SrSnGa2O6 (Cmcm) by ML-r2SCAN -> polaronic binding energy of a conduction electron 106 meV